ML estimates for possibly hypothetical materials

AgAlSeO in Cc / ML-r2SCAN+rVV10 and r2SCAN / mean LO phonon frequency ωLO: 37.4 meV
In6SiSb3P5 in C2/c / ML-r2SCAN+rVV10 and r2SCAN / mean LO phonon frequency ωLO: 29.4 meV